Estimated by a model fitted to DFT

4H-SiC [P6$_{3}$mc], Cl–Ga defect pair (Cl$_{\mathrm{C}}$–Ga$_{\mathrm{C}}$) / estimated HSE06 hybrid DFT / binding energy (neutral pair from neutral constituents, isolated defects minus complex): 2.18 eV
beta-Ga$_{2}$O$_{3}$ [C2/m], N–P defect pair (N$_{\mathrm{O}}$–P$_{\mathrm{Ga}}$) / estimated HSE06 hybrid DFT / binding energy (Fermi level at the host's own trapped hole's level, isolated defects minus complex): -1.81 eV
wurtzite AlN [P6$_{3}$mc], La–Y defect pair (La$_{\mathrm{Al}}$–Y$_{\mathrm{Al}}$) / ML-predicted HSE06 hybrid DFT / binding energy ((La$_{\mathrm{Al}}$-Y$_{\mathrm{Al}}$)$^{2+}$ formed from La$_{\mathrm{Al}}^{+}$ + Y$_{\mathrm{Al}}^{+}$, isolated defects minus complex): -0.03 eV
rutile SnO2 [P42/mnm], As on O's site next to W on Sn's site / ML-HSE06 hybrid DFT / binding energy (n-type limit, E$_{F}$ = E$_{c}$, isolated defects minus complex): 1.17 eV
monoclinic HfO$_{2}$, Ta–Be defect pair (Ta$_{\mathrm{Hf}}$–Be$_{\mathrm{i}}$) / ML-estimated HSE06 hybrid DFT / binding energy ((Ta$_{\mathrm{Hf}}$-Be$_{\mathrm{i}}$)$^{-}$ formed from Ta$_{\mathrm{Hf}}^{-}$ + Be$_{\mathrm{i}}^{0}$, isolated defects minus complex): 0.44 eV
Si$_{2}$N$_{2}$O [Cmc2$_{1}$], Mn hopping between interstitial positions, orthorhombic, doubly positive / ML-HSE06 hybrid DFT / migration barrier: 0.43 eV
BN [F$\bar{4}$3m], Al–Ni defect pair (Al$_{\mathrm{B}}$–Ni$_{\mathrm{i}}$) / surrogate HSE06 hybrid DFT (remark: shallow levels aren't counted) / charge-state transition level (2+/+) referenced to the VBM: 0.88 eV
zircon (ZrSiO$_{4}$), Ge–Ti defect pair (Ge$_{\mathrm{Si}}$–Ti$_{\mathrm{Si}}$) / ML-predicted HSE06 hybrid DFT (remark: shallow levels aren't counted) / charge-state transition level (0/-) referenced to the VBM: 5.07 eV
corundum (Al$_{2}$O$_{3}$), B–Ga defect pair (B$_{\mathrm{Al}}$–Ga$_{\mathrm{Al}}$) / estimated HSE06 hybrid DFT / binding energy ((B$_{\mathrm{Al}}$-Ga$_{\mathrm{Al}}$)$^{4-}$ formed from B$_{\mathrm{Al}}^{2-}$ + Ga$_{\mathrm{Al}}^{2-}$, isolated defects minus complex): -0.06 eV
ordered Hf$_{0.5}$Zr$_{0.5}$O$_{2}$ [Pc], Ga–Zn defect pair (Ga$_{\mathrm{Hf}}$–Zn$_{\mathrm{Zr}}$), alloy in an ordered configuration / surrogate HSE06 hybrid DFT (remark: shallow levels aren't counted) / charge-state transition level (+/0) referenced to the VBM: 0.63 eV
β-Si3N4 [P63/m], Hf on Si's site next to Sn on Si's site / ML-estimated HSE06 hybrid DFT / binding energy (neutral pair from neutral constituents, isolated defects minus complex): -0.1 eV
LaAlO$_{3}$ [R$\bar{3}$c], S hopping between interstitial positions, rhombohedral, doubly positive / estimated r2SCAN meta-GGA / migration barrier: 1.66 eV
Ge-I, F–Li defect pair (F$_{\mathrm{i}}$–Li$_{\mathrm{i}}$) / surrogate HSE06 hybrid DFT / binding energy ((F$_{\mathrm{i}}$-Li$_{\mathrm{i}}$)$^{0}$ formed from F$_{\mathrm{i}}^{-}$ + Li$_{\mathrm{i}}^{+}$, isolated defects minus complex): 0.55 eV
bixbyite In$_{2}$O$_{3}$ [Ia$\bar{3}$], Mn–vacancy defect pair (Mn$_{\mathrm{In}}$–V$_{\mathrm{O}}$) / ML-predicted HSE06 hybrid DFT / binding energy (Fermi level at the host's own trapped hole's level, isolated defects minus complex): -0.93 eV
baddeleyite (ZrO$_{2}$), P–Be defect pair (P$_{\mathrm{Zr}}$–Be$_{\mathrm{i}}$) / ML-predicted HSE06 hybrid DFT / binding energy (neutral pair from neutral constituents, isolated defects minus complex): 2.27 eV
hafnon (HfSiO$_{4}$), N–W defect pair (N$_{\mathrm{O}}$–W$_{\mathrm{Si}}$) / ML-estimated HSE06 hybrid DFT / binding energy ((N$_{\mathrm{O}}$-W$_{\mathrm{Si}}$)$^{7+}$ formed from N$_{\mathrm{O}}^{5+}$ + W$_{\mathrm{Si}}^{2+}$, isolated defects minus complex): -2.65 eV
SiO$_{2}$ [P3$_{2}$21], Zr hopping between interstitial positions, α-quartz, net charge +4 / ML-predicted HSE06 hybrid DFT / migration barrier: 1.04 eV
zinc-blende Si$_{0.5}$Ge$_{0.5}$, W–vacancy defect pair (W$_{\mathrm{Ge}}$–V$_{\mathrm{Si}}$), alloy in an ordered configuration / ML-predicted HSE06 hybrid DFT (remark: shallow levels aren't counted) / charge-state transition level (0/-) referenced to the VBM: 0.58 eV
cubic diamond (C), C–Ni defect pair (C$_{\mathrm{i}}$–Ni$_{\mathrm{i}}$) / ML-HSE06 hybrid DFT / binding energy ((C$_{\mathrm{i}}$-Ni$_{\mathrm{i}}$)$^{-}$ formed from C$_{\mathrm{i}}^{-}$ + Ni$_{\mathrm{i}}^{0}$, isolated defects minus complex): 3.53 eV
2H-MoS$_{2}$ [P6$_{3}$/mmc], Nb–Fe defect pair (Nb$_{\mathrm{Mo}}$–Fe$_{\mathrm{i}}$) / surrogate HSE06 hybrid DFT / binding energy (n-type limit, E$_{F}$ = E$_{c}$, isolated defects minus complex): 0.36 eV
WSe$_{2}$ [P6$_{3}$/mmc], Ta hopping between interstitial positions, bulk 2H, doubly positive / ML-estimated r2SCAN meta-GGA / migration barrier: 1.82 eV
wurtzite GaN, S–O defect pair (S$_{\mathrm{N}}$–O$_{\mathrm{i}}$) / ML-estimated HSE06 hybrid DFT / binding energy ((S$_{\mathrm{N}}$-O$_{\mathrm{i}}$)$^{-}$ formed from S$_{\mathrm{N}}^{+}$ + O$_{\mathrm{i}}^{2-}$, isolated defects minus complex): 1.19 eV
cubic BAs, Be–Mo defect pair (Be$_{\mathrm{B}}$–Mo$_{\mathrm{B}}$) / surrogate HSE06 hybrid DFT / binding energy ((Be$_{\mathrm{B}}$-Mo$_{\mathrm{B}}$)$^{0}$ formed from Be$_{\mathrm{B}}^{-}$ + Mo$_{\mathrm{B}}^{+}$, isolated defects minus complex): 0.6 eV
GaSb [F-43m], Ti migration by the vacancy mechanism, zinc-blende, on Ga's site, paired with a vacancy of Ga, charge -1 / surrogate r2SCAN meta-GGA / migration barrier: 1.77 eV